Formula	Functional	Valence offset (film less substrate) [eV]
P63/m Ca5P3O12F(10-11) on R-3m Bi2Se3(0001)	ML-r2SCAN+rVV10 with HSE06 band edges	-1.79
monoclinic AlWO4(20-1)/cubic Cu3TaSe4(100) stack	ML-r2SCAN+rVV10 with HSE06 band edges	-1.49